Neural-network predictions (not first-principles results).

triclinic Zn2(HPO3)2·5H2O [P-1, No. 2] by ML-r2SCAN meta-GGA => ε_elec from r2SCAN 2.4
LaYIn10Pd [P4/nmm] by ML-r2SCAN meta-GGA => electron-phonon resistivity at 300 K 25 μΩ-cm